Approximate values from a learned model for real and hypothetical materials (not simulated directly):

When BaCaZnF6 [P-31c, no. 163] is calculated with ML-DFT (r2SCAN), the E_CB2 − E_CB1 is 1.09 eV. We ran ML-DD-r2SCANH with spin-orbit coupling on SrAuScS3 [Pnma, no. 62] and found that its DD-r2SCANH minimum direct gap minus fundamental gap is 0.012 eV. We ran ML-DFT (r2SCAN) on Sr2Pd3CuPt4 [P2/m, no. 10] and found that its ε_2^inter(5 eV) is 4.96. We ran ML-r2SCAN+rVV10 on amorphous Ge25Sb18Si25S32 (remark: a learned potential made the glass) and found that its mean nearest-neighbour bond distance is 2.418 Å. When MgNi4Ga6 [I-42m, no. 121] is calculated with ML-DFT (r2SCAN), the R at λ = 450 nm is 53.0 %. We ran ML-r2SCAN+U and HSE06 on CuVGaF6 [P312] and found that its largest squared thickness coupling factor is 0.12 %. When Sr5Li2O11 [P63/mmc] (at 300 K) is calculated with ML-DFT (r2SCAN), the lattice thermal diffusivity is 0.81 mm²/s. We ran ML-HSE06+D3 on the V(Te)[0] defect in ThSn2Te4 [P2/c, no. 13] and found that its net magnetic moment of the vacancy supercell relative to the pristine supercell is -0.002 Bohr magnetons.